ML estimates for real and hypothetical materials (not calculations).

BaPdSnGe2 (I4mm), (100) surface / ML-r2SCAN meta-GGA / workfunction: 3.64 eV
Ga₆TiV (P4/mmm, No. 123), (113) surface plane / ML-r²SCAN+rVV10 / workfunction: 4.33 eV